Output of a DFT surrogate for known or invented materials

[ML-r2SCAN with HSE06 band edges] Ti3Pt5 contact on AlSb(110) (remark: this method failed a lab check): n-type barrier height = 1.0 eV
[ML-r2SCAN+rVV10] K13CdBi2Sb3(310) surface [I222, No. 23]: VBM depth below vacuum = 2.1 eV